Estimates, from a fitted model

For each compound: ML-estimated formation enthalpy [eV/atom]; ML-estimated melting point [kelvin]; ML-estimated hardness [HV]; ML-estimated Debye characteristic temperature [kelvin]; ML-estimated thermal expansion coefficient [10⁻⁶/K]
orthorhombic Ge(LuS$_{2}$)$_{2}$ (Pnma) = -1.67 1600 320 260 10
NaZnO$_{2}$ = -1.57 1200 307 410 16
TmLu = -0.10 1800 72 180 11
Ta$_{3}$Pb = 0.02 2000 403 180 8
EuOF = -3.81 2100 658 360 12
cubic DyBr$_{2}$ (Fm$\bar{3}$m) = -1.95 1100 121 160 25
AuLa$_{2}$Pt$_{4}$Zn$_{3}$ = -0.81 1600 432 200 13
Nb$_{0.885}$BSe = -0.88 1900 735 360 10